Estimated by a model fitted to DFT

Compound; Functional; Remark; Result
Li2S (110) [Fm-3m] deposited on AgCuS (110) [Cmcm]; ML-predicted r2SCAN+rVV10; -; work of interfacial separation 0.71 J/m2
KO (111) [Cmce] deposited on Na3Sb (0001) [P6_3/mmc]; ML-predicted r2SCAN+rVV10; -; work of interfacial separation 0.47 J/m2
HfB2 (10-11) [P6/mmm] deposited on Ni3Se2 (10-11) [R32]; ML-predicted r2SCAN+rVV10; -; work of interfacial separation 2.48 J/m2
CuPd(110) on Ta-ended Ta2N(0001) (ε-Fe2N structure); ML-predicted r2SCAN+rVV10; this method has passed no lab check, and failed one on pairs that react; work of separation (WoS) 5.05 J/m2
Co (111) [Fm-3m] deposited on Pm (0001) [P6_3/mmc]; ML-predicted r2SCAN+rVV10; -; work of interfacial separation 3.51 J/m2
Pnma Co2Si(101) on R-3 MnTiO3(10-14); ML-predicted r2SCAN+rVV10; this method failed a lab check: work of separation; work of interfacial separation 1.66 J/m2
Fm-3m Ir(111) on Fm-3m Na2Te(110); ML-predicted r2SCAN+rVV10; this method failed a lab check: work of separation; work of interfacial separation 1.36 J/m2
IrSi (101) [Pnma] deposited on Mn2Au (001) [I4/mmm]; ML-predicted r2SCAN+rVV10; -; work of interfacial separation 3.55 J/m2